Neural-network predictions for real and hypothetical materials

| Compound | Symmetry | Method | C33 [GPa] |
|---|---|---|---|
| AuHfNbTi | P4mm | ML-DFT (r2SCAN) | 193 |
| ClH2LuO2 | P2_1/m | ML-r2SCAN+rVV10 | 89 |
| InS2SeY4 | P2/m | ML-DFT (r2SCAN) | 116 |
| Au3Bi4Rh2 | C2/m | ML-r2SCAN+rVV10 | 114 |
| Cr2LiO8Sc | I-4m2 | ML-DFT (r2SCAN) | 202 |
| Ag2BaSSe3Ta | P1 | ML-r2SCAN+rVV10 | 58 |
| Ba2In12Mg3Sc12 | Cmmm | ML-DFT (r2SCAN) | 86 |
| Sr9Ga12Bi4Pt2Rh6 | P4/mmm | ML-r2SCAN+rVV10 | 90 |
| FeIn8Mg4Pt7 | I4mm | ML-DFT (r2SCAN) | 146 |
| CoNbO4 | I4_1md | ML-r2SCAN+U and HSE06 | 441 |
| InCrTaO6 | P42nm | ML-r2SCAN+U | 398 |
| strontium hexafluorozirconate (SrZrF6) | P-1 | ML-DFT (r2SCAN) | 102 |
| Pt3Zn4 | C2/m | ML-DFT (r2SCAN) | 231 |
| Ca2FNa3O12Tl6 | P6_3/m | ML-DFT (r2SCAN) | 157 |
| LuNa3O8PdSc2 | C2/m | ML-DFT (r2SCAN) | 161 |
| Cu3Ni3Pd3Sr5 | I-42m | ML-DFT (r2SCAN) | 82 |